## TiTe2/1L-WSi2N4 contact
ML-r2SCAN+rVV10 with HSE06 band edges results
remark: this method failed a lab check
electron barrier: 2.0 eV